# Approximate values from a learned model

We ran ML-r²SCAN on CoCa3SeN2 [P4/mmm, #123] and found that its hole mass is 2.4 mₑ.
When an amorphous SiO2–HfO2 dielectric stack incorporating a layer of Sr–Zr–O with cation fractions of 75% Sr and 25% Zr is calculated with ML-r²SCAN (remark: a learned potential made the glass; this method failed a lab check; the HfO2 is largely crystalline), the Vt shift is -0.95 V.
When Au3LiSi5 [Imm2, #44] is calculated with ML-r²SCAN, the predicted energy band gap is 0.0 eV.
We ran ML-r²SCAN on Zr2Ti3N4(10-1) [C2/m, #12] and found that its WF is 2.9 eV.